We used a machine-learned model to estimate what the named method would give for every value below; these are not calculations or measurements. Some random noise has been added.

The estimated HSE06 pair binding energy (energy of the isolated neutral defects minus that of the neutral pair) for the nearest-neighbour pair of the Ru-on-Si substitution and the C-on-Ge substitution in SiGe, ordered as zinc blende (the real alloy is random) is 0.53 eV.
The estimated HSE06 number for the interstitial detachment energy (cost of moving the added interstitial far from the cluster, all species neutral) of Cr at an interstitial site attached to a complex of one vacancy and two Mg on adjoining lattice sites in silicon is about 2.2 eV.
In estimated HSE06, the capture energy (drop in energy on adding one neutral interstitial to the neutral cluster) associated with a complex of one vacancy and one Te on adjoining lattice sites in germanium after capturing the Mn interstitial is 3.55 eV.
Estimated HSE06 predicts the neutral-pair binding energy (positive when the pair is more stable than its separate neutral parts) for the H-on-Si substitution and substitutional Se side by side in silicon to be about 2.6 eV.
In the estimated HSE06 description of SiGe (F-43m) containing one C atom in an interstitial position and Re on the Si sublattice as nearest neighbours, the pair binding energy (energy of the isolated neutral defects minus that of the neutral pair) is 2.6 eV.
